formula  space group  case  functional  remark  result
SiGe (Ge content 75%)/Si<sub>0.53125</sub>Ge<sub>0.40625</sub>Sn<sub>0.0625</sub> heterojunction grown on GaAs(001)  -  -  ML-HSE06 + spin-orbit coupling  this method failed a lab check  conduction band lineup (second layer measured from the first layer) -0.18 eV
palladium titanium oxide (PdTi<sub>3</sub>O<sub>7</sub>)  No. 11  neutral point defect V<sub>O</sub>, O-rich  ML-r²SCAN  -  E<sub>form</sub> 3.06 eV
single-layer WS<sub>2</sub> on a Ti<sub>3</sub>C<sub>2</sub>Cl<sub>2</sub> electrode  -  -  ML-r2SCAN+rVV10 with HSE06 band edges  this method failed a lab check  n-type barrier height 0.83 eV
CuGa2AsS2  I-4m2  Sn on As's site, in the growth that favours it most  ML-r2SCAN with HSE06 band edges  further charges may be stable  defect formation energy at mid-gap 1.05 eV
Rh<sub>8</sub>GaZn<sub>15</sub>La<sub>2</sub>Sr<sub>3</sub>  No. 225  -  ML-r²SCAN  -  unscreened plasma frequency 2.87 eV
Cu(Cd) alloy at 500 K  -  -  ML-r²SCAN  -  grain-boundary segregation free energy ΔG<sub>seg</sub> -0.51 eV
La-Mg-Zn compound LaMg<sub>2</sub>Zn<sub>4</sub>  No. 139  (001) facet  ML-r²SCAN  -  ΔE_N* (r2SCAN) -1.01 eV
Sr<sub>3</sub>SiO<sub>5</sub>(101) (P4/ncc) on top of ZnCO<sub>3</sub>(10-14) (R-3c)  -  -  ML-r2SCAN+rVV10  this method failed a lab check  work of separation 1.31 J m-2